CoNiSn4 (P4/mmm, no. 123), Sn–Ni antisite pair, charge: 0 / ML-DFT-r2SCAN / formation energy of a pair of neighbouring anti-site defects: 2.4 eV
Cs3AuO (Pm-3m, no. 221) / ML-DFT-HSE06 / high-frequency dielectric constant: 4.0